Learned estimates of DFT results for materials that may not exist (not calculations):

With ML-HSE06 with spin–orbit coupling, we obtain for the InGaAs (In fraction 0.6875)–Al0.6875Ga0.3125P0.25Sb0.75 heterointerface, coherently strained to (001)-oriented InP a predicted band gap E_g of In0.6875Ga0.3125As of 0.474 eV. Calculations on Hf5Nb (Cmmm, orthorhombic) with ML-DFT-r2SCAN yield a stiffness coefficient c13 of 88 GPa. Calculations on LiScCr2O8 (I-4m2, tetragonal) with ML-r²SCAN shifted to the HSE06 gap yield a n_o(589 nm) of 2.33. Calculations on Ti2Ge3SbPt18 (P4/mmm, tetragonal) with ML-DFT-r2SCAN yield a R(633 nm) of 59.5 %. Calculations on Nb14NiPd7W2O48 (P-1, triclinic) with ML-DFT-r2SCAN yield a vibrational contribution to the free energy at 298 K of 43 meV/atom. With ML-r²SCAN with spin–orbit coupling, we obtain for H4RhN7 (C2/m) a conduction-band spin splitting of 0.0 meV. Calculations on BaZn2P2 (P-3m1, trigonal) with ML-DFT-r2SCAN yield a tensile modulus of 99 GPa. With ML-r²SCAN with HSE06 band edges, we obtain for O_Se in AgGa3As2Se2 (P-4m2, tetragonal) (in the growth regime where the defect forms most readily) (remark: further charges may be stable) a formation energy at the VBM for charge state -1 of 2.68 eV. Calculations on ZnSb2O3F2 (Pnma) with ML-r²SCAN+rVV10 and r²SCAN yield a combined IR intensity of all vibrational modes of 4586 km/mol. Calculations on Na5NBr2 (Immm, orthorhombic) with ML-DFT-r2SCAN yield an electronic polarisability of 19.4 Å³ per formula unit. Calculations on AsO2 (P21/m) with ML-DFT-r2SCAN yield a r²SCAN energy gap without spin-orbit interaction of 3.98 eV. With ML-DFT-r2SCAN, we obtain for Y5Tm5Ti4V2 (P-1, triclinic) an imaginary part of the relative permittivity at 633 nm of 20.3.